compound  symmetry  method  estimated band gap with spin-orbit coupling [eV]
NaHgCl2  I4/mmm, tetragonal  ML-r²SCAN+rVV10  0.24